Machine-learning estimates, not calculations

Within ML-r2SCAN+rVV10, the HoMg(100) [Pm-3m]/LaGaO3(100) [Pnma] interface (remark: this method failed a lab check: work of separation) is found to have a work of separation per unit area of 2.73 J/m^2.
Within ML-r2SCAN+rVV10, the YZn(110) [Pm-3m]/PrB6(111) [Pm-3m] interface is found to have a work of separation per unit area of 2.2 J/m^2.
Within ML-r2SCAN+rVV10, P63/mmc Sr(0001) on P-3m1 Ag2BaS2(0001) (remark: this method failed a lab check: work of separation) is found to have a work of separation per unit area of 1.26 J/m^2.
Within ML-r2SCAN+rVV10, Al3Sc(111) on Nb2O5(110) (B-type pentoxide structure) (remark: this method failed a lab check: a work of adhesion's change between two substrates) is found to have an interface separation energy of 1.63 J/m^2.
the Ga2AsP(100) [P-4m2] [zincblende (110)]/Ac2O3(0001) [P-3m1] interface was studied in ML-r2SCAN+rVV10, where its work of separation per unit area equals 1.02 J/m^2.
the CoSi2(110) [Fm-3m]/Cs2GeF6(110) [Fm-3m] interface was studied in ML-r2SCAN+rVV10 (remark: this method failed a lab check: work of separation), where its work of separation per unit area equals 0.49 J/m^2.
Fm-3m Rh(111) on P41212 SiO2(101) was studied in ML-r2SCAN+rVV10 (remark: this method failed a lab check: work of separation), where its work of separation per unit area equals 2.09 J/m^2.
Within ML-r2SCAN+rVV10, the V3B2(110) [P4/mbm]/PbTiO3(210) [P4mm] interface (remark: this method failed a lab check: work of separation) is found to have a work of separation per unit area of 3.32 J/m^2.
the PbTe(111) [Fm-3m]/RbSmS2(0001) [R-3m] interface was studied in ML-r2SCAN+rVV10, where its work of separation per unit area equals 0.55 J/m^2.
Within ML-r2SCAN+rVV10, the PdHg(110) [P4/mmm]/GaSe(0001) [P63/mmc] interface (remark: this method failed a lab check: work of separation) is found to have a work of separation per unit area of 0.45 J/m^2.
the C(100) [Fd-3m]/CuGaS2(110) [I-42d] interface was studied in ML-r2SCAN+rVV10, where its work of separation per unit area equals 3.21 J/m^2.
Within ML-r2SCAN+rVV10, the CaZrO3(010) [Pnma]/Bi2OS2(001) [P4/nmm] interface is found to have a work of separation per unit area of 1.1 J/m^2.
Within ML-r2SCAN+rVV10, the MoO3(100) [Pnma]/CuAlSe2(110) [I-42d] interface is found to have a work of separation per unit area of 0.66 J/m^2.
Within ML-r2SCAN+rVV10, the Hf3Si2(110) [P4/mbm]/BaI2(101) [Pnma] interface (remark: this method failed a lab check: work of separation) is found to have a work of separation per unit area of 0.96 J/m^2.
the MgBe2N2(10-11) [P-3m1]/CdO(100) [Fm-3m] interface was studied in ML-r2SCAN+rVV10, where its work of separation per unit area equals 1.09 J/m^2.
Within ML-r2SCAN+rVV10, the Cs2ZrCl6(100) [Fm-3m]/TlAlF4(001) [P4/mmm] interface is found to have a work of separation per unit area of 0.18 J/m^2.
Pm-3m AuZn(110) on Cmcm ScSi(001) was studied in ML-r2SCAN+rVV10, where its work of separation per unit area equals 2.42 J/m^2.
the rhombohedral oxyfluoride-structured YOF(0001)/W(110) interface was studied in ML-r2SCAN+rVV10 (remark: this method failed a lab check: a work of adhesion's change between two substrates), where its interface separation energy equals 0.64 J/m^2.
Within ML-r2SCAN+rVV10, the CoSi(110) [P213]/Hf5Te4(100) [I4/m] interface is found to have a work of separation per unit area of 1.47 J/m^2.
Within ML-r2SCAN+rVV10, the ThRh3(100) [Pm-3m]/Co2B(110) [I4/mcm] interface is found to have a work of separation per unit area of 4.68 J/m^2.
Within ML-r2SCAN+rVV10, the DyCl3(010) [Cmcm]/K2Te(110) [Fm-3m] interface is found to have a work of separation per unit area of 0.32 J/m^2.
Within ML-r2SCAN+rVV10, the Co2Si-structured Ni2Si(101)/Pd(001) interface (remark: this method has passed no lab check, and failed one on pairs that react) is found to have an interface separation energy of 4.15 J/m^2.
the NiSb2(110) [Pnnm]/Ti2AlC(0001) [P63/mmc] interface was studied in ML-r2SCAN+rVV10, where its work of separation per unit area equals 3.73 J/m^2.
R-3m RbTbSe2(0001) on Pnna GeAsSe(001) was studied in ML-r2SCAN+rVV10, where its work of separation per unit area equals 0.26 J/m^2.